| Crystal | Theory | Remark | Ideal work of separation (W_sep) [J/m²] |
|---|---|---|---|
| W(110) on B-ended VB2(0001) (aluminium diboride structure) | ML-r²SCAN+rVV10 | this method failed a lab check | 5.74 |
| Y(0001)/Pt2Si(101) | ML-r²SCAN+rVV10 | this method failed a lab check | 3.72 |
| Ir(001)/BeAl2O4(101) | ML-r²SCAN+rVV10 | this method failed a lab check | 1.75 |
| Cu3Au(111)/baddeleyite-structured HfO2(−111) | ML-r²SCAN+rVV10 | this method failed a lab check | 0.94 |
| Ni(111)/SrF2(110) | ML-r²SCAN+rVV10 | this method failed a lab check | 0.54 |
| Al(001) on SiO2(111) (α-cristobalite structure) | ML-r²SCAN+rVV10 | this method failed a lab check | 0.55 |
| Cu3Au(111)/Si-ended Mo5Si3(110) | ML-r²SCAN+rVV10 | this method failed a lab check | 2.79 |
| Pt(001) on C(110) (diamond structure) | ML-r²SCAN+rVV10 | this method failed a lab check | 4.66 |
| AgMg(110)/TiSi(210) | ML-r²SCAN+rVV10 | this method failed a lab check | 1.96 |
| Hf(0001)/YAlO3(001) | ML-r²SCAN+rVV10 | this method failed a lab check | 2.31 |
| Re(0001)/BeAl2O4(101) | ML-r²SCAN+rVV10 | this method failed a lab check | 1.49 |
| Fe(110) on PtSi(011) (MnP structure) | ML-r²SCAN+rVV10 | this method failed a lab check | 3.49 |
| Ni(001)/Si-ended W5Si3(110) | ML-r²SCAN+rVV10 | this method failed a lab check | 4.25 |
| Pd(001)/MoSi-ended Mo3Si(001) | ML-r²SCAN+rVV10 | this method failed a lab check | 4.55 |
| Sn(100)/Pd-ended PdCoO2(0001) | ML-r²SCAN+rVV10 | this method failed a lab check | 3.64 |
| Nb(110)/TaN-ended ε-TaN-structured TaN(0001) | ML-r²SCAN+rVV10 | this method failed a lab check | 4.47 |
| Sb(0001) on TiSi2(111) (C54 structure) | ML-r²SCAN+rVV10 | this method failed a lab check | 0.65 |
| Ta(110)/β-gallia-structured Ga2O3(010) | ML-r²SCAN+rVV10 | this method failed a lab check | 3.48 |
| Au(001)/Si-ended W5Si3(110) | ML-r²SCAN+rVV10 | this method failed a lab check | 2.50 |
| TiAl(101)/Li2CO3(001) | ML-r²SCAN+rVV10 | this method failed a lab check | 0.47 |
| AgMg(110)/SrMoO4(001) | ML-r²SCAN+rVV10 | this method failed a lab check | 0.72 |
| Sc(0001)/CaWO4(001) | ML-r²SCAN+rVV10 | this method failed a lab check | 2.57 |
| TiN(001)/KTaO3(110) | ML-r²SCAN+rVV10 | this method failed a lab check | 0.94 |
| Li(110)/V-ended SrVO3(001) | ML-r²SCAN+rVV10 | this method failed a lab check | 2.56 |